These notes report only estimates from a machine-learned model of what the named methods would give, not calculations or measurements. Some random noise has been added.

Note that the estimated HSE06 hybrid DFT binding energy E$_b$ for neutral pair from neutral constituents (positive = bound) for interstitial Li next to interstitial Mn in InGaZnO4 (P2/m, an ordered alloy) is about 0.7 eV.
Based on estimated HSE06 hybrid DFT, the E_bind for neutral defects (positive = bound) for a Pt-on-Si substitution paired with an interstitial Ta atom (Pt(Si)–Ta(i)) in hafnon (hafnium(IV) silicate) is estimated at about 9.80 eV.
Note on the Pt_Mo substitutional defect paired with a single silver adatom at nearest-neighbour distance in 1L MoSe2 (remark: all defects neutral): binding energy with estimated HSE06 hybrid DFT is 1.4 eV.
As for the bismuth-zirconium pair (Bi_O–Zr_i) in tetragonal GeO2, the Eb (> 0 is attractive) for neutral defects with estimated HSE06 hybrid DFT comes out at 0.1 eV.
Estimated HSE06 hybrid DFT | the C–Sc complex (C_{O}–Sc_{i}) in quartz (silicon dioxide) (P3221, #154) | binding energy (positive if they attract) (between neutral defects) | 5.6 eV
With estimated HSE06 hybrid DFT, the binding energy (positive if they attract) (between neutral defects) for the Ge_C–H_i complex in diamond (C) is about 0.33 eV.
Estimated HSE06 hybrid DFT | a F dopant on a N site neighboring an interstitial C atom in zinc blende BN | pair binding energy (neutral pair from neutral constituents, positive if bound) | 2.37 eV
